Predictions of a model fitted to DFT for real and hypothetical materials (not calculations):

Formula & Symmetry & Functional & Remark & top zone-centre optical mode [1/cm] \\
\hline
Ba5V2O10 & Cmc21 & ML-r2SCANh & without LO-TO splitting & 884 \\